Estimated by a model fitted to DFT

Calculations on Sr(001) on top of Li2O(111) (antifluorite structure) with ML-r²SCAN+rVV10 (remark: this method failed a lab check: a work of adhesion's change between two substrates) yield a work of separation of 0.27 J/m^2.

With ML-r²SCAN+rVV10, we obtain for Pnma Cr3C2(001) on Cmce Ba2PdF6(100) (remark: this method failed a lab check: work of separation) a work of separation of 1.34 J/m^2.

Calculations on Ir2Si(100) on an AlAs(110) substrate with ML-r²SCAN+rVV10 (remark: this method failed a lab check: work of separation) yield a work of separation of 3.04 J/m^2.

With ML-r²SCAN+rVV10, we obtain for P63/mcm Hf5Ge3(0001) on Fm-3m NiSi2(111) a work of separation of 3.16 J/m^2.

Calculations on TaSe3(001) on a K2PtCl6(110) substrate with ML-r²SCAN+rVV10 (remark: this method failed a lab check: work of separation) yield a work of separation of 0.21 J/m^2.

Calculations on hexagonal GaN(0001)A on a cubic ZrO2(111) substrate with ML-r²SCAN+rVV10 yield a work of separation of 2.51 J/m^2.

Calculations on PtP2(110) on a LaRhO3(100) substrate with ML-r²SCAN+rVV10 yield a work of separation of 2.5 J/m^2.

Calculations on NbAs(001) on a Ti3AlC(111) substrate with ML-r²SCAN+rVV10 yield a work of separation of 4.14 J/m^2.

With ML-r²SCAN+rVV10, we obtain for P63/mmc AlTi4N3(0001) on R-3m Sb2Te2Se(0001) (remark: this method failed a lab check: work of separation) a work of separation of 2.4 J/m^2.

Calculations on BaAgP(0001) on a RuSb2(110) substrate with ML-r²SCAN+rVV10 yield a work of separation of 0.78 J/m^2.

With ML-r²SCAN+rVV10, we obtain for Mo2N(001) on a NbIr3(110) substrate a work of separation of 4.21 J/m^2.

Calculations on Ce(001) on top of Ta-terminated TaN(0001) (tungsten carbide structure) with ML-r²SCAN+rVV10 (remark: this method has passed no lab check, and failed one on pairs that react) yield a work of separation of 3.5 J/m^2.

With ML-r²SCAN+rVV10, we obtain for Ca4Sb2O(001) on an Y3TaO7(010) substrate a work of separation of 0.81 J/m^2.

With ML-r²SCAN+rVV10, we obtain for TiO2(110) [P4_2/mnm] on a RbLaS2(10-14) substrate a work of separation of 0.58 J/m^2.

With ML-r²SCAN+rVV10, we obtain for RhTe(10-10) on a NiS(02-21) substrate a work of separation of 0.84 J/m^2.

With ML-r²SCAN+rVV10, we obtain for TaSb2(20-1) on a NdSe(100) substrate a work of separation of 1.36 J/m^2.

With ML-r²SCAN+rVV10, we obtain for Ta(110) on a BaAgSb(10-10) substrate (remark: this method failed a lab check: work of separation) a work of separation of 1.47 J/m^2.

With ML-r²SCAN+rVV10, we obtain for Ag(100) on a Bi4Se3(0001) substrate a work of separation of 0.95 J/m^2.

With ML-r²SCAN+rVV10, we obtain for P63/mmc Co(0001) on P-3m1 PtTe2(0001) a work of separation of 1.72 J/m^2.

Calculations on Zr3Si(100) on a Na2PtO2(011) substrate with ML-r²SCAN+rVV10 (remark: this method failed a lab check: work of separation) yield a work of separation of 1.49 J/m^2.

With ML-r²SCAN+rVV10, we obtain for Pt3Sn(111) on top of ZrO2(001) (tetragonal zirconia structure) (remark: this method failed a lab check: a work of adhesion's change between two substrates) a work of separation of 0.9 J/m^2.

With ML-r²SCAN+rVV10, we obtain for Fd-3m LuRh2(100) on Fm-3m Cu(111) a work of separation of 3.31 J/m^2.

Calculations on In(101) on a BaAg5(0001) substrate with ML-r²SCAN+rVV10 yield a work of separation of 1.64 J/m^2.

Calculations on Pnma Cr3C(010) on P-31m Ta2N(0001) with ML-r²SCAN+rVV10 yield a work of separation of 6.5 J/m^2.

Calculations on RbLaO2(0001) on an InGaSb2(100) [zincblende (110)] substrate with ML-r²SCAN+rVV10 yield a work of separation of 0.28 J/m^2.

Calculations on LaNi2(100) on a Zr3GeO8(001) substrate with ML-r²SCAN+rVV10 (remark: this method failed a lab check: work of separation) yield a work of separation of 2.5 J/m^2.

With ML-r²SCAN+rVV10, we obtain for TmAu(111) on a Fe(110) substrate a work of separation of 3.08 J/m^2.

Calculations on MoP(0001) on a Mg2GeO4(111) substrate with ML-r²SCAN+rVV10 (remark: this method failed a lab check: work of separation) yield a work of separation of 3.27 J/m^2.

With ML-r²SCAN+rVV10, we obtain for YNi2(111) on a Hf3AlN(001) substrate a work of separation of 3.01 J/m^2.

Calculations on P4/mmm PdHg(101) on Fd-3m HfW2(110) with ML-r²SCAN+rVV10 yield a work of separation of 3.48 J/m^2.

With ML-r²SCAN+rVV10, we obtain for HoHg(100) on a V3Sn(100) substrate a work of separation of 3.12 J/m^2.

With ML-r²SCAN+rVV10, we obtain for IrSi(011) on a CoAl(100) substrate a work of separation of 4.64 J/m^2.